Within an ML model of the study of adsorption in HSE06 (starting from r2SCAN's structures), a (001)-oriented surface of Li2MgO2 (Ibca) is found to have an adsorption energy of H by HSE06 of 0.71 eV.

Sc6Rh3P4S2 (Cmcm) was studied in ML-DFT-r2SCAN, where its estimated band gap equals 0.00 eV.

the interface of InGaN (In fraction 0.125) with InAlN (In fraction 0.0625) grown on GaN(0001) was studied in ML-HSE06 with spin–orbit coupling (remark: this method failed a lab check), where its electron barrier from the first layer into the second equals 1.36 eV.

Within ML-r2SCAN+rVV10, monolayer α-In2Se3 (tetrahedral In down) on Ti(10-11) is found to have a unrelaxed work of separation of 6.28 J/m².